Crystal; Symmetry; Case; Theory; Result
SrPtAs; P63/mmc; (10-10) surface; ML-r2SCAN; work function φ 3.96 eV
PbNiCdNpO6; P2_1/c; at a temperature of 300 K; ML-r2SCAN+U; κ_lat without phonon-isotope scattering 1.84 W/mK